Output of a DFT surrogate (not first-principles results):

Calculations on the interface of GaAs0.875Sb0.125 with In0.875Al0.125As on a (110) InAs substrate with ML-HSE06 + SOC (remark: this method failed a lab check) yield a conduction band offset ΔE_c (positive if lower in GaAs0.875Sb0.125) of 0.2 eV.

With ML-HSE06 + SOC, we obtain for Hg0.3125Zn0.6875S/Cd0.6875Mg0.3125S0.625Se0.375 on In0.25Al0.75As(001) (remark: this method failed a lab check) a conduction band offset ΔE_c (positive if lower in Hg0.3125Zn0.6875S) of 0.2 eV.

With ML-HSE06 + SOC, we obtain for Si0.875Ge0.125/In0.375Al0.625P on Ge0.9Sn0.1(001) (remark: this method failed a lab check) a conduction band offset ΔE_c (positive if lower in Si0.875Ge0.125) of 0.6 eV.

Calculations on the interface of Al0.0625Ga0.9375Sb with InAs0.4375P0.5625 on a (001) GaAs substrate with ML-HSE06 + SOC (remark: this method failed a lab check) yield a conduction band offset ΔE_c (positive if lower in Al0.0625Ga0.9375Sb) of -0.4 eV.

With ML-HSE06 + SOC, we obtain for Zn0.625Cd0.375S0.125Se0.875/Zn0.75Cd0.1875Mg0.0625Se on GaAs(110) (remark: this method failed a lab check) a conduction band offset ΔE_c (positive if lower in Zn0.625Cd0.375S0.125Se0.875) of 0.2 eV.

With ML-HSE06 + SOC, we obtain for the interface of In0.9375Ga0.0625P with In0.1875Al0.6875Ga0.125As on a (001) GaP substrate (remark: this method failed a lab check) a conduction band offset ΔE_c (positive if lower in In0.9375Ga0.0625P) of 0.1 eV.

With ML-HSE06 + SOC, we obtain for the interface of In0.125Al0.1875Ga0.6875Sb with Al0.5625Ga0.4375Sb on a (110) InAs substrate (remark: this method failed a lab check) a conduction band offset ΔE_c (positive if lower in In0.125Al0.1875Ga0.6875Sb) of 0.2 eV.

Calculations on the interface of Al0.3125Ga0.6875As with In0.4375Ga0.5625P on a (001) Al0.9375Ga0.0625As substrate with ML-HSE06 + SOC (remark: this method failed a lab check) yield a conduction band offset ΔE_c (positive if lower in Al0.3125Ga0.6875As) of 0.0 eV.

Calculations on the interface of GaSb with In0.625Al0.375Sb on a (001) InAs0.5625P0.4375 substrate with ML-HSE06 + SOC (remark: this method failed a lab check) yield a conduction band offset ΔE_c (positive if lower in GaSb) of 0.0 eV.

With ML-HSE06 + SOC, we obtain for Ge/AlAs0.75P0.25 on Ge(001) (remark: this method failed a lab check) a conduction band offset ΔE_c (positive if lower in Ge) of -0.2 eV.

Calculations on the interface of Ge with Si0.28125Ge0.71875 on a (001) Si substrate with ML-HSE06 + SOC (remark: this method failed a lab check) yield a conduction band offset ΔE_c (positive if lower in Ge) of -0.1 eV.

With ML-HSE06 + SOC, we obtain for the interface of InAs with In0.125Ga0.875As0.6875Sb0.3125 on a (001) AlAs substrate (remark: this method failed a lab check) a conduction band offset ΔE_c (positive if lower in InAs) of 0.6 eV.

With ML-HSE06 + SOC, we obtain for In0.1875Al0.6875Ga0.125N/In0.0625Al0.8125Ga0.125N on In0.3125Al0.6875N(10−10) (remark: this method failed a lab check) a conduction band offset ΔE_c (positive if lower in In0.1875Al0.6875Ga0.125N) of 0.5 eV.

Calculations on the interface of GaAs0.625Sb0.375 with Cd0.125Mg0.875S on a (001) Al0.375Ga0.625As substrate with ML-HSE06 + SOC (remark: this method failed a lab check) yield a conduction band offset ΔE_c (positive if lower in GaAs0.625Sb0.375) of 0.3 eV.

Calculations on the interface of In0.5Ga0.5As0.75Sb0.25 with In0.25Ga0.75As on a (001) InP substrate with ML-HSE06 + SOC (remark: this method failed a lab check) yield a conduction band offset ΔE_c (positive if lower in In0.5Ga0.5As0.75Sb0.25) of 0.0 eV.

With ML-HSE06 + SOC, we obtain for the interface of In0.375Al0.3125Ga0.3125Sb with In0.4375Al0.5625Sb on a (001) In0.0625Ga0.9375Sb substrate (remark: this method failed a lab check) a conduction band offset ΔE_c (positive if lower in In0.375Al0.3125Ga0.3125Sb) of 0.3 eV.

With ML-HSE06 + SOC, we obtain for the interface of Si0.125P0.875 with Ge on a (001) Si0.25Ge0.75 substrate (remark: this method failed a lab check) a conduction band offset ΔE_c (positive if lower in Si0.125P0.875) of 0.6 eV.

Calculations on Al0.875Ga0.125Sb/GaSb on GaSb(001) with ML-HSE06 + SOC (remark: this method failed a lab check) yield a conduction band offset ΔE_c (positive if lower in Al0.875Ga0.125Sb) of -0.4 eV.

Calculations on GaAs0.625Sb0.375/GaAs0.5625Sb0.4375 on InP(001) with ML-HSE06 + SOC (remark: this method failed a lab check) yield a conduction band offset ΔE_c (positive if lower in GaAs0.625Sb0.375) of 0.1 eV.

Calculations on the interface of Al0.6875Ga0.3125As with In0.0625Al0.0625Ga0.875Sb on a (001) InP substrate with ML-HSE06 + SOC (remark: this method failed a lab check) yield a conduction band offset ΔE_c (positive if lower in Al0.6875Ga0.3125As) of 0.2 eV.

With ML-HSE06 + SOC, we obtain for the interface of InAs with In0.75Ga0.25As0.3125P0.6875 on a (001) InP substrate (remark: this method failed a lab check) a conduction band offset ΔE_c (positive if lower in InAs) of 0.4 eV.

With ML-HSE06 + SOC, we obtain for the interface of GaAs0.0625Sb0.9375 with GaSb on a (001) GaAs0.125Sb0.875 substrate (remark: this method failed a lab check) a conduction band offset ΔE_c (positive if lower in GaAs0.0625Sb0.9375) of 0.1 eV.

With ML-HSE06 + SOC, we obtain for GaAs0.9375Sb0.0625/In0.5Al0.5As0.0625P0.9375 on InAs(001) (remark: this method failed a lab check) a conduction band offset ΔE_c (positive if lower in GaAs0.9375Sb0.0625) of 0.6 eV.

Calculations on the interface of Mg0.375Cd0.1875Zn0.4375O with In0.0625Al0.9375N on a (0001) ZnO substrate with ML-HSE06 + SOC (remark: this method failed a lab check) yield a conduction band offset ΔE_c (positive if lower in Mg0.375Cd0.1875Zn0.4375O) of 1.3 eV.